Calculated results with some random noise added

{"compound": "monoclinic HfO₂", "system": "Ca–In complex (Ca_Hf–In_Hf)", "method": "approximate HSE06", "remark": "the host may rearrange around Ca_Hf–In_Hf(0); the host may rearrange around Ca_Hf(0)", "binding energy of the complex (neutral defects, isolated defects minus complex) [eV]": 0.64}